These calculated values have been blurred a little, so none is exact.

Method: approximate r2SCAN+rVV10 with HSE06 band edges; property: hole barrier from the lower sheet into the upper; structure: a bilayer with MgBr<sub>2</sub> on top of PtTe<sub>2</sub> (remark: this method failed a lab check: barrier for holes); value: 3.36 eV.
For reference, the approximate HSE06 binding energy (positive if they attract) (between neutral defects) for C on N's site next to Li on Al's site in wurtzite AlN (P63mc) (remark: C_N–Li_Al can rearrange into a lower defect) is 2.1 eV.
In this work, the segregation energy from the bulk for the antimony dopant replacing silicon at site 1 of atomic plane 4 (coordinated by 4 Si) at the interface between silicon and amorphous Ni<sub>0.50</sub>Si<sub>0.50</sub>, sample 1 at the approximate HSE06 with spin–orbit coupling level is -0.55 eV.
For a pair made of N substituting for O and Al substituting for Ga (N<sub>O</sub>–Al<sub>Ga</sub>) in monoclinic Ga<sub>2</sub>O<sub>3</sub> (remark: Al_Ga–N_O(+3) has rearranged away from the named sites), the binding energy (positive if they attract) (Al_Ga(0) + N_O(+3) → Al_Ga–N_O(+3)) at the approximate r2SCAN level of theory is -0.3 eV.
Note on Zr on In's site next to a vacancy of In in bixbyite In2O3 (Ia-3): binding energy (positive if they attract) (between neutral defects) with approximate HSE06 is 1.08 eV.
For the transition level below conduction band (+1/0) of a pair made of Ti substituting for Al and Sc substituting for Al (Ti<sub>Al</sub>–Sc<sub>Al</sub>) in AlN, approximate HSE06 yields about 1.97 eV.
The value we adopt for the approximate r2SCAN+rVV10 with HSE06 band edges hole barrier from the lower sheet into the upper of a bilayer with In2Se3-tet on top of MoSeTe (remark: this method failed a lab check: barrier for holes) is about 0.35 eV.
For substitutional In on Si site 1 (3 Ge and 1 Si neighbors) in layer 3 of the a-Ti<sub>0.33</sub>(Si,Ge)0.67/Si<sub>0.5</sub>Ge<sub>0.5</sub> interface (sample 4), the shift of the electron barrier expected from approximate HSE06 with spin–orbit coupling is about 0.3 eV.
For a bilayer with Bi<sub>2</sub>Se<sub>3</sub> on top of PbI<sub>2</sub> (remark: this method failed a lab check: barrier for holes), we find the approximate r2SCAN+rVV10 with HSE06 band edges hole barrier from the lower sheet into the upper to be about -0.4 eV.
The approximate r2SCAN+rVV10 with HSE06 band edges functional places the hole barrier from the lower sheet into the upper for a bilayer with PtSTe on top of PdS<sub>2</sub> (remark: this method failed a lab check: barrier for holes) at about -1.3 eV.
Within approximate HSE06, the transition level below conduction band (+1/0) for a pair made of N substituting for O and Ga substituting for In (N<sub>O</sub>–Ga<sub>In</sub>) in cubic In<sub>2</sub>O<sub>3</sub> comes to about 0.51 eV.
The value we adopt for the approximate r2SCAN shift of the band offsets (In0.5Al0.5As less In0.5Ga0.5As) of iron incorporated on aluminum, gallium or indium sites at the interface between In<sub>0.5</sub>Al<sub>0.5</sub>As and the In<sub>0.5</sub>Ga<sub>0.5</sub>As(001) substrate (1.44×10¹⁴ per cm²) is about 0.00 eV.
The approximate HSE06 value of the binding energy (positive if they attract) (between neutral defects) for a pair made of S substituting for O and In substituting for Hf (S<sub>O</sub>–In<sub>Hf</sub>) in monoclinic HfO<sub>2</sub> (remark: a level of In_Hf–S_O may be missing) is 1.62 eV.
The predicted metastable transition level below conduction band (0/-1) for a pair made of H at an interstitial site and H at an interstitial site (H<sub>i</sub>–H<sub>i</sub>) in ferroelectric orthorhombic HfO<sub>2</sub>, using approximate HSE06, is about 0.4 eV.
At the approximate PBE0 level, the transition level above valence band (+1/0) for Ca on Al's site next to Y on Al's site in α-Al2O3 (R-3c) is 1.2 eV.
Q: What is the approximate PBE0 transition level above valence band (0/-1) for a pair made of a N monovacancy and O substituting for N (V<sub>N</sub>–O<sub>N</sub>) in beta-Si<sub>3</sub>N<sub>4</sub>? A: about 4.72 eV.
Turning to the Al<sub>0.25</sub>Ga<sub>0.75</sub>N/GaN(0001) heterojunction with an interfacial H interstitial (2.85×10¹⁴ per cm²), the approximate r2SCAN segregation energy (from the interior of Al0.25Ga0.75N) amounts to about 0.0 eV.
If you need the segregation energy (from the interior of Si) for O_i at the GaP/Si(001) heterointerface (1.69×10¹⁴ per cm²), approximate HSE06 gives about -0.2 eV.
